ZnHfN2 (P3m1), at 300 K
functional: ML-DFT-r2SCAN
lattice thermal conductivity without isotope scattering: 9.0 W m⁻¹ K⁻¹

Sm2VScO6 (P2_1/c, #14)
functional: ML-r2SCAN+U
E_f: -3.59 eV per atom

InOF(011) [Fddd]/Ta3N5(001) [Cmcm] heterojunction
functional: ML-r2SCAN+rVV10 with HSE06 band edges
valence-band edge of InOF above that of Ta3N5: -2.28 eV

AlSr on amorphous HfSiO4 with 7 O/nm² between them
functional: ML-DFT-r2SCAN
remark: a learned potential made the glass
work per unit area to separate the interface without relaxation: 2.18 J/m2

CsK2InBr6 (R3)
functional: ML-r2SCAN+rVV10
average lattice thermal conductivity κ_L at 300 K without isotope scattering (Boltzmann transport equation, r2SCAN): 0.33 W m⁻¹ K⁻¹

melt-quenched amorphous Ta0.58Hf0.42Ox
functional: ML-r2SCAN with HSE06's shift
remark: a learned potential made the glass; this method failed a lab check
predicted Tauc band gap: 4.79 eV

Mg2ZnSe2S (Cc, #9)
functional: ML-DFT-HSE06
ε_inf: 4.54

CoGeTe (Pbca, #61), H in an interstitial position
functional: ML-r2SCAN with HSE06 band edges
remark: further charges may be stable
charge-state transition level (+/0) referenced to the VBM: 0.66 eV

BaLaGa8Ir3 (P-62m, #189)
functional: ML-DFT-r2SCAN
K_0: 89 GPa

Ba2PdF6(100) [Cmce] covered by In(001) [I4/mmm]
functional: ML-r2SCAN+rVV10
remark: this method failed a lab check
W_sep: 0.55 J/m2

Li2NiGe (F-43m, #216), neutral Ge vacancy defect, Ge-rich chemical potentials
functional: ML-DFT-r2SCAN
ΔE_f: 2.52 eV

ZrTa6 (R-3, #148), (40-41) surface plane
functional: ML-DFT-r2SCAN
work function Φ: 3.95 eV

Sr4Sb2O (I4/mmm, #139), (001) surface plane
functional: ML-r2SCAN+rVV10
IP: 3.51 eV

GeCl2 (P-3m1, #164), (0001) surface plane
functional: ML-r2SCAN+rVV10
IP: 6.75 eV

melt-quenched amorphous B0.69Sr0.31Ox
functional: ML-r2SCAN+rVV10
remark: a learned potential made the glass
material density: 3.14 g cm⁻³

V7Fe9Sb8 (F-43m, #216)
functional: ML-DFT-r2SCAN
modulus of elasticity in shear: 55 GPa